crystal, space group, method, optical birefringence (λ → ∞)
K2Ni3F8, No. 12, ML-r2SCAN shifted to the HSE06 gap, 0.0141